# Machine-learning estimates (not calculations)

crystal  symmetry  case  functional  remark  result
AcOF (actinium oxyfluoride)  P4/nmm, #129  temperature: 300 K  ML-r²SCAN  -  k_L (no isotope scattering) 7 W/mK
As1 Ga2 O4  P4₁22, #91  -  ML-r²SCAN+U  -  predicted E_g 2.5 eV
amorphous Al₁₂As₂₀Se₆₈ (at.%)  -  -  ML-r²SCAN  a learned potential made the glass  ε(0) 10
amorphous (SiO₂)₀.₉₀₇(Al₂O₃)₀.₀₇₇(La₂O₃)₀.₀₁₆  -  -  ML-r²SCAN  a learned potential made the glass  predicted E_g including tail states 4.7 eV
film of α-Pt₂Si(112) on cubic BaZrO₃(100)  -  -  ML-r²SCAN+rVV10 with HSE06 band edges  this method failed a lab check  Schottky barrier to the conduction band 2.1 eV
Mg1 Na2 Po2  Ibam, #72  -  ML-r²SCAN+rVV10  -  hole mass 1.0 m_e
C2 Lu1 V1  R-3m, #166  -  ML-r²SCAN  -  bulk modulus 216 GPa
Ni(001) on Ti-ended Ti3SiC2(0001) (312 MAX structure)  -  -  ML-r²SCAN+rVV10  this method failed a lab check  work of separation 5.5 J/m^2
O8 P2 Pd3 (010) surface  P2₁/c, #14  -  ML-r²SCAN+U+rVV10  -  surface energy γ 0.8 J/m^2
B6 Fe8 Mn3 Ni4 P3 (105) surface  I4mm, #107  -  ML-r²SCAN+rVV10  -  surface energy γ 2.4 J/m^2
Nd(OH)₂Cl (neodymium dihydroxychloride)  P2₁/m, #11  -  ML-r²SCAN+rVV10  without LO-TO splitting  maximum zone-center phonon frequency (no LO-TO splitting) 3775 1/cm
Li4 Mg1 S5 Zn2  P-4m2, #115  -  ML-r²SCAN  -  bulk modulus 58 GPa
cubic Cu₃Au(100) with a tetragonal CuAl₂(211) overlayer  -  -  ML-r²SCAN+rVV10  this method failed a lab check  work of separation 3.4 J/m^2
Nb1 Ni1 O6 Sr2  I4/m, #87  -  ML-r²SCAN+U  -  bulk modulus 156 GPa
junction between SrHfO₃ and BaSn₀.₅Hf₀.₅O₃ (substrate: BaZr₀.₇₅Ti₀.₂₅O₃(001))  -  -  an ML model of a dielectric-dependent hybrid+SOC  this method failed a lab check  band offset CBM(BaHf₀.₅Sn₀.₅O₃) − CBM(SrHfO₃) 0.3 eV
GdYTm2O6  F222  (053) surface, from the bulk band edges  ML-r²SCAN  4f levels left out  ionization energy 5.7 eV
junction between In₀.₀₆₂₅Ga₀.₉₃₇₅As₀.₈₁₂₅Sb₀.₁₈₇₅ and MgS₀.₅Se₀.₂₅Te₀.₂₅ (substrate: ZnTe(110))  -  -  ML-HSE06+SOC  this method failed a lab check  band offset VBM(In₀.₀₆₂₅Ga₀.₉₃₇₅As₀.₈₁₂₅Sb₀.₁₈₇₅) − VBM(MgS₀.₅Se₀.₂₅Te₀.₂₅) 1.5 eV
amorphous (SiO₂)₀.₆₅₆(BaO)₀.₂₃₃(Al₂O₃)₀.₁₁₁  -  -  ML-r²SCAN  a learned potential made the glass  ε(0) 7.1
Br6 Li1 Rb1 Zr1  P-1, #2  -  ML-r²SCAN+rVV10  -  conduction-band effective mass 6 m_e
Fe7 Hf1 Ni3 Sr1 Ti1  F-43m, #216  -  ML-r²SCAN  -  plasma energy 2.8 eV
α-Zn₂SiO₄(11-20) with a tetragonal FeNi(001) overlayer  -  -  ML-r²SCAN+rVV10  this method failed a lab check  work of separation 1.9 J/m^2
Cd21 Ge1 Mg3 S52 Sr2  P3, #143  -  ML-r²SCAN+rVV10  -  κ_L (avg., isotopically pure, 300 K, r2SCAN-BTE) 1.0 W/mK
amorphous (Al₂O₃)₀.₅₀₄(MgO)₀.₂₈₆(TiO₂)₀.₁₂(SiO₂)₀.₀₉  -  -  ML-r²SCAN  a learned potential made the glass  predicted E_g including tail states 3.3 eV
K1 S2 Tb1  R-3m, #166  -  ML-r²SCAN  -  G-modulus 31 GPa
Ba1 O5 Ra1 W1  Pnma, #62  -  ML-HSE  -  predicted E_g 4.2 eV
Tl3Mg2SnF9  P-3m1  -  ML-r²SCAN  -  conduction-band effective mass 0.7 m_e
Ca1 F8 Pd2 Sr1  I4/mcm, #140  -  ML-r²SCAN  -  ε_inf 2.8
Ca6 O9 Sc2  P-31m, #162  Sc vacancy migration, ion charge: 1, path: the easiest  ML-HSE06 on a learned potential's paths  -  diffusion energy barrier 2.5 eV
Cd1 Sb2  I4₁22, #98  Hᵢ defect  an ML model of the study of a defect (r²SCAN+rVV10, against HSE06's band edges)  further charges may be stable  energy of formation of the defect with the Fermi energy at the gap centre, in the growth limit that favours it 1.1 eV
Ba3 F21 Mg3 Re2 W1  R32, #155  -  ML-r²SCAN+U  -  G-modulus 23 GPa
Cu1 Si5 Sr6  Cmmm, #65  -  ML-r²SCAN  -  predicted E_g 0.0 eV
Bi1 Sb5 Sc8 (102) surface  I-4, #82  -  ML-r²SCAN  -  work function φ 3.6 eV